{"compound": "Tl3CaLi5I12Br4", "space_group": "#2", "method": "ML-r²SCAN+rVV10", "n-type DOS effective mass [m_e]": 0.77}
{"compound": "SnAl14Ca2Li14Se21S10", "space_group": "#2", "method": "ML-DFT (r2SCAN)", "n-type DOS effective mass [m_e]": 1.71}
{"compound": "AuZnTi(VO4)3", "space_group": "R3c", "method": "ML-DFT (r2SCAN)", "n-type DOS effective mass [m_e]": 7.4}
{"compound": "MoNiCuO5", "space_group": "#15", "method": "ML-DFT (r2SCAN)", "n-type DOS effective mass [m_e]": 6.0}
{"compound": "NpSe3", "space_group": "#11", "method": "ML-r²SCAN+rVV10", "n-type DOS effective mass [m_e]": 4.8}
{"compound": "Mo3TaSr2Ba2O14", "space_group": "#19", "method": "ML-r²SCAN+U", "n-type DOS effective mass [m_e]": 3.6}
{"compound": "ZrCs4F8", "space_group": "#62", "method": "ML-DFT (r2SCAN)", "n-type DOS effective mass [m_e]": 0.82}
{"compound": "Mn15O16", "space_group": "#65", "method": "ML-r²SCAN+U", "n-type DOS effective mass [m_e]": 0.79}
{"compound": "CaCs2I4", "space_group": "#123", "method": "ML-r²SCAN+rVV10", "n-type DOS effective mass [m_e]": 0.76}
{"compound": "SnFeLiO4", "space_group": "#74", "method": "ML-r²SCAN+U", "n-type DOS effective mass [m_e]": 4.7}
{"compound": "RbHo2AgS4", "space_group": "Cmcm", "method": "ML-r²SCAN+rVV10", "n-type DOS effective mass [m_e]": 1.11}
{"compound": "CdCeBr6", "space_group": "Immm", "method": "ML-r²SCAN+rVV10", "n-type DOS effective mass [m_e]": 39}
{"compound": "HfSc2MgTe6", "space_group": "#162", "method": "ML-r²SCAN+rVV10", "n-type DOS effective mass [m_e]": 1.83}
{"compound": "Sn2PdSrO6", "space_group": "#65", "method": "ML-r²SCAN+rVV10", "n-type DOS effective mass [m_e]": 1.05}
{"compound": "ScY2K3O6", "space_group": "#12", "method": "ML-DFT (r2SCAN)", "n-type DOS effective mass [m_e]": 1.53}
{"compound": "CsK7V4Ag4S16", "space_group": "P-42m", "method": "ML-r²SCAN+rVV10", "n-type DOS effective mass [m_e]": 7.1}
{"compound": "AlAcS3", "space_group": "#62", "method": "ML-r²SCAN+rVV10", "n-type DOS effective mass [m_e]": 0.60}
{"compound": "Fe2SH4", "space_group": "#166", "method": "ML-r²SCAN+U", "n-type DOS effective mass [m_e]": 5.2}
{"compound": "GdNa9Si4Se12", "space_group": "#5", "method": "ML-DFT (r2SCAN)", "n-type DOS effective mass [m_e]": 14.7}
{"compound": "Pu4Na4Cs3FrF24", "space_group": "#163", "method": "ML-r²SCAN+U", "n-type DOS effective mass [m_e]": 24.0}
{"compound": "ZrSc2Tl2Te6", "space_group": "#12", "method": "ML-r²SCAN+rVV10", "n-type DOS effective mass [m_e]": 1.75}
{"compound": "YAl2(BO3)2(OH)3", "space_group": "P3", "method": "ML-r²SCAN+rVV10", "n-type DOS effective mass [m_e]": 0.57}
{"compound": "HgSn2Na2F9", "space_group": "#12", "method": "ML-DFT (r2SCAN)", "n-type DOS effective mass [m_e]": 3.0}
{"compound": "MoUIn2O8", "space_group": "#65", "method": "ML-r²SCAN+U", "n-type DOS effective mass [m_e]": 9.0}
{"compound": "Al2NaPN4", "space_group": "#121", "method": "ML-DFT (r2SCAN)", "n-type DOS effective mass [m_e]": 0.57}
{"compound": "KWO8Zr2", "space_group": "#14", "method": "ML-r²SCAN+U", "n-type DOS effective mass [m_e]": 8.8}
{"compound": "GdNaCs2Cl6 double perovskite", "method": "ML-r²SCAN+rVV10", "n-type DOS effective mass [m_e]": 31}
{"compound": "BaCu3V2O8(OH)2", "space_group": "C2/m", "method": "ML-DFT (r2SCAN)", "n-type DOS effective mass [m_e]": 9.5}
{"compound": "ReTaBaO7", "space_group": "#148", "method": "ML-DFT (r2SCAN)", "n-type DOS effective mass [m_e]": 4.7}
{"compound": "SnCdK2Br6", "space_group": "#148", "method": "ML-r²SCAN+rVV10", "n-type DOS effective mass [m_e]": 0.69}
{"compound": "Ge20H18N2O6", "space_group": "#2", "method": "ML-r²SCAN+rVV10", "n-type DOS effective mass [m_e]": 1.80}
{"compound": "Sr6N2Te3", "space_group": "R-3c", "method": "ML-r²SCAN+rVV10", "n-type DOS effective mass [m_e]": 0.52}